Estimated by a model fitted to DFT

At the ML-estimated r²SCAN+rVV10 level, ScRh₃(110) (Pm-3m) deposited on HfC(100) (Fm-3m) shows a work of separation of 3.18 J m⁻².